Properties predicted by machine learning for materials that may not exist:

Calculations on Ho3Cu6Al5 in Immm, orthorhombic with ML-r2SCAN yield an electron-phonon resistivity at 300 K of 31.8 μΩ-cm.
With ML-r2SCAN, we obtain for La3Nb4Al8Co2Ru in Amm2, orthorhombic a bulk modulus K of 106 GPa.
With ML-r2SCAN+rVV10, we obtain for a cubic SrTiO3 (110)/monoclinic ZrSe3 (001) stack, coincidence cell 2 (remark: this method failed a lab check) a work of separation W_sep of 0.32 J/m^2.
Calculations on the amorphous SiO2–NbTa3 interface with ML-r2SCAN (remark: a learned potential made the glass) yield a work per unit area to separate the interface without relaxation of 2.56 J/m^2.
With ML-r2SCAN, we obtain for La2AlSi2 in P1 a predicted band gap of 0.00 eV.
Calculations on SiO2 (110) (I-42d) contacted by cubic YH2 (111) with ML-r2SCAN+rVV10 with HSE06 band edges (remark: this method failed a lab check) yield a Schottky barrier Φn of 2.29 eV.
With ML-r2SCAN+rVV10, we obtain for Ca3GeSe2S2 in Cmc2_1, orthorhombic (remark: without LO-TO splitting) a highest-frequency Γ mode without LO–TO splitting of 295 cm⁻¹.
With ML-r2SCAN, we obtain for Ge in Co at 500 K a grain-boundary segregation free energy ΔG_seg of -0.33 eV.
With ML-r2SCAN, we obtain for the (101) surface plane of TmRh2Si in Pnma, orthorhombic an E_surf of 1.77 J/m^2.
Calculations on HfSn2S4 in Pbam with ML-TASK yield a predicted band gap of 1.71 eV.
With ML-r2SCAN, we obtain for Zr6HC in P-1, triclinic a predicted band gap of 0.00 eV.
Calculations on CaSc17B36 in R-3m with ML-r2SCAN yield a modulus of rigidity (G) of 195 GPa.